Estimated by a model fitted to DFT

Q: What does ML-estimated r2SCAN+rVV10 give for Cmcm NbB(010) on Pm-3m RuAl(100)?
A: The work of separation W_sep is 5.6 J m⁻².

Task: estimate the ML-estimated r2SCAN+rVV10 result for I4/mmm NbGa3(112) on Fm-3m ScB12(100).
Answer: work of separation W_sep 3.2 J m⁻²

Q: What does ML-estimated r2SCAN+rVV10 give for Cu(111)/Hf-ended SrHfO3(010) (remark: this method failed a lab check: a work of adhesion's change between two substrates)?
A: The work of separation W_sep is 1.2 J m⁻².

Q: What does ML-estimated r2SCAN+rVV10 give for ThIr5(11-21)/Hf2S(0001)?
A: The work of separation W_sep is 5.4 J m⁻².

Task: estimate the ML-estimated r2SCAN+rVV10 result for ScPt3(111)/Ru(0001).
Answer: work of separation W_sep 4.3 J m⁻²

Q: What does ML-estimated r2SCAN+rVV10 give for Pb(100)/TaC(100)?
A: The work of separation W_sep is 1 J m⁻².

Q: What does ML-estimated r2SCAN+rVV10 give for Cmcm ScGe(111) on P-3m1 Nd2O3(0001) (remark: this method failed a lab check: work of separation)?
A: The work of separation W_sep is 1.3 J m⁻².

Task: estimate the ML-estimated r2SCAN+rVV10 result for TaC(100)/ScCl3(0001) (remark: this method failed a lab check: work of separation).
Answer: work of separation W_sep 0.4 J m⁻²